Machine-learning estimates, not calculations

ML-estimated r2SCAN+rVV10 run on film of cubic GeTe (110) on InOF (101) finished: work of interfacial separation = 0.64 J m⁻²
ML-estimated r2SCAN+rVV10 run on Si2N2O (110) covered by Cu3Au (111) (remark: this method failed its lab check) finished: work of separation (WoS) = 1.7 J m⁻²
ML-estimated r2SCAN+rVV10 run on film of LaMg2 (111) on Mo3Ga (111) finished: work of interfacial separation = 3.03 J m⁻²
ML-estimated r2SCAN+rVV10 run on film of FeRh (100) on PrMg2 (100) finished: work of interfacial separation = 3.15 J m⁻²
ML-estimated r2SCAN+rVV10 run on film of BaNbO3 (111) on CaPdF6 (11-20) (remark: this method failed a lab check: work of separation) finished: work of interfacial separation = 5.08 J m⁻²
ML-estimated r2SCAN+rVV10 run on film of LaN (100) on In2O3 (100) finished: work of interfacial separation = 2.05 J m⁻²
ML-estimated r2SCAN+rVV10 run on film of MgGeN2 (100) on Sr4P2O (110) finished: work of interfacial separation = 0.91 J m⁻²
ML-estimated r2SCAN+rVV10 run on film of β-W (111) on Zr5Te6 (10-10) finished: work of interfacial separation = 3.13 J m⁻²
ML-estimated r2SCAN+rVV10 run on film of Ag3Sn (001) on TaNi3 (010) finished: work of interfacial separation = 3.28 J m⁻²
ML-estimated r2SCAN+rVV10 run on P4/mbm RbAlF4(100) on I41/a SrAu2O4(100) finished: work of interfacial separation = 1.24 J m⁻²
ML-estimated r2SCAN+rVV10 run on film of VNi3 (112) on Ca3VN3 (001) (remark: this method failed a lab check: work of separation) finished: work of interfacial separation = 2.93 J m⁻²
ML-estimated r2SCAN+rVV10 run on film of LiBr (100) on Ca3SnO (110) finished: work of interfacial separation = 0.47 J m⁻²
ML-estimated r2SCAN+rVV10 run on film of ScPt (111) on ZrRh3 (100) finished: work of interfacial separation = 3.95 J m⁻²
ML-estimated r2SCAN+rVV10 run on film of Pt2B (0001) on cubic C (100) (remark: this method failed a lab check: work of separation) finished: work of interfacial separation = 3.87 J m⁻²
ML-estimated r2SCAN+rVV10 run on film of Nb2B3 (111) on Cu (100) finished: work of interfacial separation = 3.31 J m⁻²
ML-estimated r2SCAN+rVV10 run on Pm-3m ScRh3(100) on P-6m2 TaN(10-11) finished: work of interfacial separation = 5.13 J m⁻²
ML-estimated r2SCAN+rVV10 run on I4/mmm TiAl3(101) on Pm-3m TiIr3(100) finished: work of interfacial separation = 5.26 J m⁻²
ML-estimated r2SCAN+rVV10 run on film of CsO (010) on cubic CdS (111)A finished: work of interfacial separation = 0.68 J m⁻²
ML-estimated r2SCAN+rVV10 run on film of cubic TaN (100) on cubic ZrO2 (111) (remark: this method failed a lab check: work of separation) finished: work of interfacial separation = 1.74 J m⁻²
ML-estimated r2SCAN+rVV10 run on Pnma MoGe2(001) on Cmcm CaTi2O4(010) finished: work of interfacial separation = 2.23 J m⁻²
ML-estimated r2SCAN+rVV10 run on P42/mnm V8N(110) on Fm-3m GeTe(100) (remark: this method failed a lab check: work of separation) finished: work of interfacial separation = 3.46 J m⁻²
ML-estimated r2SCAN+rVV10 run on Pnnm PtGe2(110) on Fm-3m Cu(110) finished: work of interfacial separation = 2.5 J m⁻²
ML-estimated r2SCAN+rVV10 run on film of TiB2 (10-12) on TaB2 (10-12) finished: work of interfacial separation = 7.16 J m⁻²
ML-estimated r2SCAN+rVV10 run on film of TaN (10-10) (P-6m2) on CuSbS2 (001) (remark: this method failed a lab check: work of separation) finished: work of interfacial separation = 0.66 J m⁻²
ML-estimated r2SCAN+rVV10 run on Im-3m Cs(111) on Fm-3m Al(111) finished: work of interfacial separation = 0.58 J m⁻²
ML-estimated r2SCAN+rVV10 run on film of InN (10-10) on CaMoO4 (001) finished: work of interfacial separation = 0.81 J m⁻²
ML-estimated r2SCAN+rVV10 run on film of NbP (103) on PbTe (100) (remark: this method failed a lab check: work of separation) finished: work of interfacial separation = 0.72 J m⁻²
ML-estimated r2SCAN+rVV10 run on film of NbAu2 (10-10) on Ag2BaGeS4 (110) (remark: this method failed a lab check: work of separation) finished: work of interfacial separation = 2.19 J m⁻²
ML-estimated r2SCAN+rVV10 run on film of Pb (110) on BaNiF6 (10-10) (remark: this method failed a lab check: work of separation) finished: work of interfacial separation = 1.61 J m⁻²
ML-estimated r2SCAN+rVV10 run on Pm-3m TiRe(110) on R-3m Bi(0001) finished: work of interfacial separation = 2.18 J m⁻²
ML-estimated r2SCAN+rVV10 run on I4/mmm Y2BiO2(103) on R-3m Sr2NI(10-14) (remark: this method failed a lab check: work of separation) finished: work of interfacial separation = 1.08 J m⁻²
ML-estimated r2SCAN+rVV10 run on film of TiIr3 (111) on CoSn2 (100) finished: work of interfacial separation = 2.74 J m⁻²